Surrogate-model predictions

cubic Ti3AlN(110)/orthorhombic BaPd(010) interface by surrogate r2SCAN+rVV10 -> work per unit area to separate the interface into two free surfaces 1.7 J m-2